ML-DFT (r2SCAN) predicts that the (011) surface of C14H15BrClN3O3 (P-1) has an ionisation energy of 5.54 eV.
ML-DFT (r2SCAN) predicts that the (010) AlLaBa<sub>2</sub>Te<sub>5</sub> surface (Cmc2<sub>1</sub>, No. 36) has an ionisation energy of 5.06 eV.
ML-r²SCAN+rVV10 gives the (011) SnGe<sub>2</sub>O<sub>5</sub> surface (P-1, No. 2) an ionisation energy of 5.89 eV.
ML-DFT (r2SCAN) gives the (10-1) Ta<sub>2</sub>AlYbO<sub>8</sub> surface (C2/m, No. 12) an ionisation energy of 7.41 eV.